Estimates for ideal, clean interfaces

- Pnma CoB(110)/P4/nmm TaMoN(001) interface: ML-estimated r2SCAN+rVV10 W<sub>sep</sub> 2.42 J/m²
- Fm-3m VN(100)/Fm-3m Li<sub>2</sub>S(110) interface: ML-estimated r2SCAN+rVV10 (remark: this method failed a lab check: work of separation) W<sub>sep</sub> 0.8 J/m²
- I4/mcm Nb<sub>5</sub>Ge<sub>3</sub>(110)/Pm-3m LaPb<sub>3</sub>(100) interface: ML-estimated r2SCAN+rVV10 W<sub>sep</sub> 2.23 J/m²
- Fm-3m Yb(110)/Fm-3m Li<sub>2</sub>Se(111) interface: ML-estimated r2SCAN+rVV10 (remark: this method failed a lab check: work of separation) W<sub>sep</sub> 0.64 J/m²
- Pnma CoB(001)/P6<sub>3</sub>/mmc LiNbO<sub>2</sub>(0001) interface: ML-estimated r2SCAN+rVV10 (remark: this method failed a lab check: work of separation) W<sub>sep</sub> 1.38 J/m²
- Fdd2 Sr3P4(010) on P3121 GeO2(10-10): ML-estimated r2SCAN+rVV10 W<sub>sep</sub> 2.06 J/m²
- F-43m CdS(100) on P4/nmm SrHBr(001): ML-estimated r2SCAN+rVV10 W<sub>sep</sub> 0.53 J/m²
- Al<sub>3</sub>Sc(111)/TiN(110) (rock salt type) interface: ML-estimated r2SCAN+rVV10 (remark: this method has passed no lab check, and failed one on pairs that react) W<sub>sep</sub> 2.71 J/m²
- Pnma LaBO<sub>3</sub>(101)/R-3c Ba<sub>3</sub>W<sub>2</sub>O<sub>9</sub>(01-12) interface: ML-estimated r2SCAN+rVV10 W<sub>sep</sub> 0.77 J/m²
- I4/mmm TiGa<sub>3</sub>(112)/Cmc2<sub>1</sub> Ca<sub>3</sub>Ti<sub>2</sub>O<sub>7</sub>(110) interface: ML-estimated r2SCAN+rVV10 (remark: this method failed a lab check: work of separation) W<sub>sep</sub> 1.27 J/m²
- P6<sub>3</sub>/mmc AlTi<sub>4</sub>N<sub>3</sub>(0001)/Fm-3m Yb(111) interface: ML-estimated r2SCAN+rVV10 W<sub>sep</sub> 2.64 J/m²
- Im-3m Li(110)/P6/mmm TiB<sub>2</sub>(10-11) interface: ML-estimated r2SCAN+rVV10 W<sub>sep</sub> 2.26 J/m²
- Pm-3m SrTiO<sub>3</sub>(100)/P6<sub>3</sub>mc PbI<sub>2</sub>(0001) interface: ML-estimated r2SCAN+rVV10 W<sub>sep</sub> 0.32 J/m²
- Pa-3 PtP2(100) on Cmcm DyCl3(001): ML-estimated r2SCAN+rVV10 W<sub>sep</sub> 0.39 J/m²
- C2/m CoGe(110)/Pm-3m HoMg(100) interface: ML-estimated r2SCAN+rVV10 W<sub>sep</sub> 3.25 J/m²
- P-6m2 MoP(10-11)/I4<sub>1</sub>/amd Sn(110) interface: ML-estimated r2SCAN+rVV10 W<sub>sep</sub> 2.66 J/m²
- TiAl(101)/Y<sub>2</sub>Si<sub>2</sub>O<sub>7</sub>(110) (thortveitite type) interface: ML-estimated r2SCAN+rVV10 (remark: this method failed a lab check: a work of adhesion's change between two substrates) W<sub>sep</sub> 1.2 J/m²
- P2<sub>1</sub>/c Co<sub>2</sub>Al<sub>9</sub>(001)/P4/mmm BaNb<sub>4</sub>O<sub>6</sub>(001) interface: ML-estimated r2SCAN+rVV10 W<sub>sep</sub> 2.39 J/m²
- Fm-3m Ca(111)/P6<sub>3</sub>mc MoN(11-20) interface: ML-estimated r2SCAN+rVV10 W<sub>sep</sub> 2.59 J/m²
- Pbcn Mo2C(101) on P63/mmc Ti(0001): ML-estimated r2SCAN+rVV10 W<sub>sep</sub> 5.23 J/m²
- P4/mmm TiAl(101)/Pm-3m CoAl(110) interface: ML-estimated r2SCAN+rVV10 W<sub>sep</sub> 3.92 J/m²
- Fm-3m HfC(100)/Pna2<sub>1</sub> MgSiN<sub>2</sub>(100) interface: ML-estimated r2SCAN+rVV10 (remark: this method failed a lab check: work of separation) W<sub>sep</sub> 1.58 J/m²
- Pnma Ir<sub>2</sub>Si(010)/P-3m1 Ti<sub>2</sub>O(0001) interface: ML-estimated r2SCAN+rVV10 W<sub>sep</sub> 5.81 J/m²
- Pm-3m ThRh<sub>3</sub>(111)/P-6m2 NbN(10-11) interface: ML-estimated r2SCAN+rVV10 W<sub>sep</sub> 3.85 J/m²